Q: What does ML-r²SCAN give for Be2SnSiN4 in P-4m2, tetragonal (temperature: 300)?
A: The mean lattice thermal conductivity with one isotope of each element at 300 K by the Boltzmann equation in r2SCAN is 60 W/(m K).